{"formula": "TiN(001) deposited on CaWO4(112) (scheelite type)", "xc": "ML-r²SCAN+rVV10", "spacing [Å]": 1.82}
{"formula": "Sb(0001) deposited on AlF3(10−10) (rhombohedral trifluoride type)", "xc": "ML-r²SCAN+rVV10", "spacing [Å]": 2.76}
{"formula": "NiAl(110) deposited on PdCoO2(01−12) (delafossite type)", "xc": "ML-r²SCAN+rVV10", "spacing [Å]": 1.64}
{"formula": "Sn(100) deposited on NaTaO3(001) (orthorhombic perovskite type)", "xc": "ML-r²SCAN+rVV10", "spacing [Å]": 2.25}
{"formula": "Ta(110) deposited on MoO2(010) (tugarinovite type)", "xc": "ML-r²SCAN+rVV10", "spacing [Å]": 1.16}
{"formula": "Cd(0001) deposited on Ti2N(110) (anti-rutile type)", "xc": "ML-r²SCAN+rVV10", "spacing [Å]": 1.79}
{"formula": "Pt(001) deposited on LaOBr(001) (matlockite type)", "xc": "ML-r²SCAN+rVV10", "spacing [Å]": 2.51}
{"formula": "Tl(0001) deposited on SnO2(101) (rutile type)", "xc": "ML-r²SCAN+rVV10", "spacing [Å]": 2.04}
{"formula": "Ag(111) deposited on ZnTiO3(10−14) (ilmenite type)", "xc": "ML-r²SCAN+rVV10", "spacing [Å]": 1.84}
{"formula": "Sb(0001) deposited on LaAlO3(10−14) (rhombohedral perovskite type)", "xc": "ML-r²SCAN+rVV10", "spacing [Å]": 2.52}
{"formula": "Cr(110) deposited on RhSi(110) (FeSi type)", "xc": "ML-r²SCAN+rVV10", "spacing [Å]": 1.79}
{"formula": "TiAl(101) deposited on CaTiO3(001) (orthorhombic perovskite type)", "xc": "ML-r²SCAN+rVV10", "spacing [Å]": 1.21}
{"formula": "Os(0001) on TiSi-ended Ti5Si3(0001) (Mn5Si3 structure)", "xc": "ML-r²SCAN+rVV10", "spacing [Å]": 1.91}
{"formula": "Rh(001) deposited on Ni2Si(101) (Co2Si type)", "xc": "ML-r²SCAN+rVV10", "spacing [Å]": 1.56}
{"formula": "Cu(001) deposited on Ga2O3(11−20) (corundum structure)", "xc": "ML-r²SCAN+rVV10", "spacing [Å]": 1.66}
{"formula": "Ag(111) deposited on MgSiN2(100) (β-NaFeO2 type)", "xc": "ML-r²SCAN+rVV10", "spacing [Å]": 2.23}
{"formula": "CuZn(110) deposited on ZrO2(001) (tetragonal zirconia structure)", "xc": "ML-r²SCAN+rVV10", "spacing [Å]": 2.06}
{"formula": "V(110) deposited on VB(101) (CrB type)", "xc": "ML-r²SCAN+rVV10", "spacing [Å]": 1.56}
{"formula": "TiN(001) deposited on TiB(210) (FeB type)", "xc": "ML-r²SCAN+rVV10", "spacing [Å]": 1.98}
{"formula": "Ir(001) deposited on NaCl(001) (rock salt type)", "xc": "ML-r²SCAN+rVV10", "spacing [Å]": 2.61}
{"formula": "Zn(0001) on HfO2(001) (baddeleyite structure)", "xc": "ML-r²SCAN+rVV10", "spacing [Å]": 2.23}
{"formula": "Pb(001) deposited on Ta-terminated TaN(0001) (tungsten carbide structure)", "xc": "ML-r²SCAN+rVV10", "spacing [Å]": 2.45}
{"formula": "Cu(001) deposited on TiO2(001) (anatase structure)", "xc": "ML-r²SCAN+rVV10", "spacing [Å]": 1.71}
{"formula": "Cu(111) deposited on In2O3(01−12) (corundum structure)", "xc": "ML-r²SCAN+rVV10", "spacing [Å]": 1.84}
{"formula": "Pt(111) deposited on PbO(001) (litharge type)", "xc": "ML-r²SCAN+rVV10", "spacing [Å]": 2.44}
{"formula": "Sn(100) deposited on BaO(110) (rock salt type)", "xc": "ML-r²SCAN+rVV10", "spacing [Å]": 2.54}
{"formula": "Pt3Sn(111) on PbF2(111) (fluorite structure)", "xc": "ML-r²SCAN+rVV10", "spacing [Å]": 2.32}
{"formula": "Mg(0001) on TiSi2(010) (C49 structure)", "xc": "ML-r²SCAN+rVV10", "spacing [Å]": 1.94}
{"formula": "Cu3Au(111) on ZrSiO4(101) (zircon structure)", "xc": "ML-r²SCAN+rVV10", "spacing [Å]": 2.30}
{"formula": "Cu(111) deposited on TiSi2(111) (C49 structure)", "xc": "ML-r²SCAN+rVV10", "spacing [Å]": 1.66}
{"formula": "CuPd(110) deposited on Sb2O3(100) (valentinite type)", "xc": "ML-r²SCAN+rVV10", "spacing [Å]": 2.13}
{"formula": "Ag(111) deposited on ZrSi2(001) (C49 type)", "xc": "ML-r²SCAN+rVV10", "spacing [Å]": 2.06}